Properties predicted by machine learning for real and hypothetical materials (not calculations).

## Mg9Ge2S8 (R3m, no. 160)
ML-r2SCAN, with PBEsol+U's ε∞ results
static εr: 10.3

## GeNb8 (I4/mmm, no. 139)
ML-DFT-PBEsol results
shear modulus μ: 41.4 GPa

## Sr2Cd2Si3O10 (C2/c, no. 15)
ML-DFT-HSE06 results
formation energy per atom: -2.62 eV atom⁻¹

## Mn3Re2O10 (R-3m, no. 166)
ML-DFT-r2SCAN results
r2SCAN electronic dielectric constant: 4.07

## Ta (Im-3m, no. 229), dilute V dopant
ML-DFT-r2SCAN results
enthalpy of solution from the pure element: 0.31 eV

## BaSc6Ge2IrPd3 (Cm, no. 8)
ML-DFT-r2SCAN results
plasma frequency: 2.30 eV

## SrCaGeO4 (P212121, no. 19)
ML-PBE0 results
estimated band gap: 6.43 eV

## LuHfMnFeO6 (P-1, no. 2)
ML-DFT-r2SCAN results
electron effective mass: 9.9 m₀

## TlLuO2 (R-3m)
ML-r2SCAN+rVV10 results
electron effective mass: 0.38 m₀

## Sr8PtN6O8 (P41)
ML-r2SCAN+rVV10 results
hole mass: 12.8 m₀

## ordered NaTa0.5Nb0.5O3 (R3, no. 146), sodium antisite on the tantalum site (NaTa), at the chemical potential limit most favorable to the defect
ML-r2SCAN with HSE06 band edges results
remark: further charges may be stable
defect formation enthalpy with the Fermi energy at midgap: 3.38 eV

## KPrP2O7 (Imma, no. 74)
ML-DFT-r2SCAN results
hole mass: 3.9 m₀

## Sc2N (Fd-3m, no. 227)
ML-DFT-r2SCAN results
αV/3 at 300 K: 7.0 ×10⁻⁶ K⁻¹

## Al(110) contact to single-layer GeS
ML-r2SCAN+rVV10 results
Wad (unrelaxed): 1.12 J m⁻²

## Zr3O3N2 (Cmcm), (110) surface, from the bulk band edges
ML-DFT-r2SCAN results
ionization potential (IP): 5.72 eV

## La8Hg2BPd4Pt2 (I4/mmm), (001) surface
ML-RPBE results
OH adsorption energy (RPBE): -1.44 eV